# A fitted model's guesses for possibly hypothetical materials (not calculations)

With ML-r2SCAN meta-GGA, we obtain for GaBi13PPd3 (Immm) (remark: probably metallic, and in good metals electrons carry most of the heat) a minimum lattice thermal conductivity of 0.31 W m⁻¹ K⁻¹.
Calculations on CaBi(MnO3)2 (C2/c) with ML-r2SCAN meta-GGA yield a minimum lattice thermal conductivity of 1.2 W m⁻¹ K⁻¹.
Calculations on Cu$_{2}$MgGe$_{4}$O$_{12}$ (P$\bar{1}$, #2) with ML-r2SCAN meta-GGA yield a minimum lattice thermal conductivity of 1.3 W m⁻¹ K⁻¹.
Calculations on CaFe$_{3}$Hf$_{4}$O$_{12}$ (Im$\bar{3}$, #204) with ML-r²SCAN+U yield a minimum lattice thermal conductivity of 1.4 W m⁻¹ K⁻¹.